These calculated values have been blurred a little, so none is exact

[approximate HSE06] low quartz (silicon dioxide), Al_Si-C_O complex (remark: Al_Si–C_O(+3) may not be converged): trap level Et − Ev (+3/+1) = 1.29 eV
[approximate HSE06] 4H-carborundum in P63mc, #186, N_C-V_C complex: trap level Et − Ev (+2/+1) = 1.01 eV
[approximate HSE06] alpha-aluminium oxide in R-3c, #167, C_O-H_i complex: trap level Et − Ev (+3/+1) = 1.84 eV
[approximate HSE06] o-hafnium dioxide in Pca21, #29, C_O-Ta_Hf complex (remark: the host may rearrange around C_O–Ta_Hf(+5)): trap level Et − Ev (+5/+3) = 3.04 eV
[approximate HSE06] baddeleyite (zirconium oxide), Si_Zr-Y_Zr complex: trap level Et − Ev (0/-1) = 0.86 eV
[approximate HSE06] wurtzite gallium(III) nitride in P63mc, #186, Si_Ga-V_Ga complex: trap level Et − Ev (+1/0) = 1.04 eV
[approximate HSE06] cubic diamond (carbon), Al_C-As_C complex: trap level Et − Ev (+2/+1) = 0.41 eV
[approximate HSE06] rhombohedral lanthanum aluminum oxide in R-3c, #167, F_O-V_O complex: trap level Et − Ev (+3/+2) = 2.93 eV
[approximate HSE06] zinc-blende GaAs in F-43m, Cu on Ga's site next to Sn on Ga's site (remark: at or just beyond a band edge in HSE06): trap level Et − Ev (+1/0) = -0.22 eV
[approximate HSE06] cubic indium sesquioxide, Mo_In-Zn_In complex: trap level Et − Ev (+2/+1) = 2.13 eV
[approximate HSE06] hexagonal germanium oxide, F_O-F_O complex: trap level Et − Ev (0/-2) = 5.18 eV
[approximate HSE06] ZrSiO4 in I41/amd, P on Si's site next to interstitial H: trap level Et − Ev (+2/0) = 3.97 eV
[approximate HSE06] sphalerite (zinc(II) sulfide), V_S-V_S complex: trap level Et − Ev (0/-2) = 2.84 eV
[approximate HSE06] bixbyite scandium(III) oxide, Si_Sc-H_i complex: trap level Et − Ev (0/-2) = 5.18 eV
[approximate HSE06] tetragonal rutile stannic oxide, point defect N_O (remark: N_O(+4) may not be converged; the host may rearrange around N_O(+4)): trap level Et − Ev (+4/0) = 0.66 eV
[approximate HSE06] tungstenite (tungsten disulphide) in P63/mmc, #194, C_S-V_S complex: trap level Et − Ev (0/-1) = 0.79 eV
[approximate HSE06] rutile TiO2 in P42/mnm, Ga on Ti's site next to Nb on Ti's site (remark: sensitive to the host's soft mode): trap level Et − Ev (+1/0) = 0.12 eV
[approximate HSE06] elemental silicon-I, point defect Pt_Si: trap level Et − Ev (+1/0) = 0.36 eV
[approximate HSE06] HfZrO4 (hafnium zirconate) in Pc, #7, La_Zr-Ta_Hf complex, alloy in an ordered configuration: trap level Et − Ev (0/-1) = 4.66 eV
[approximate HSE06] wurtzite aluminium nitride, Sc_Al-N_i complex: trap level Et − Ev (-1/-3) = 4.95 eV
[approximate HSE06] zircon-type hafnium orthosilicate, F_O-P_Si complex (remark: some electrons of F_O–P_Si(-6) may be the host's own; F_O–P_Si(-6) may not be converged; the host may rearrange around F_O–P_Si(-6)): trap level Et − Ev (-4/-6) = 7.19 eV
[approximate HSE06] β-trisilicon tetranitride in P63/m, #176, Si_N-Ti_Si complex (remark: some electrons of Si_N–Ti_Si(-3) may be the host's own): trap level Et − Ev (-2/-3) = 5.95 eV
[approximate HSE06] wurtzite beryllia in P63mc, #186, V_O-H_i complex (remark: the atom fills the vacancy): trap level Et − Ev (+3/+1) = 1.64 eV
[approximate HSE06] 2H-WSe2 in P63/mmc, Nb on W's site next to a vacancy of W (remark: at or just beyond a band edge in HSE06): trap level Et − Ev (+1/0) = 0.24 eV